Machine-learning estimates, not calculations

surrogate HSE06 run on wurtzite BeO in P63mc, Fe on Be's site next to Mg on Be's site (remark: shallow levels aren't counted) finished: ε(-/2-) − E_v = 8.08 eV
ML-predicted HSE06 run on aluminum nitride, aluminum divacancy (Vac_Al–Vac_Al) (remark: shallow levels aren't counted) finished: ε(2+/+) − E_v = 0.71 eV
surrogate HSE06 run on zinc(II) oxide, interstitial Cr next to an As atom occupying an O lattice site (Cr_i–As_O) (remark: shallow levels aren't counted) finished: ε(3+/2+) − E_v = 0.19 eV
ML-predicted HSE06 run on hexagonal boron nitride, interstitial Cu next to a Si atom occupying a B lattice site (Cu_i–Si_B) finished: binding energy for Si_B^{-} + Cu_i^{0} -> (Si_B-Cu_i)^{-} (positive = bound) = 1.47 eV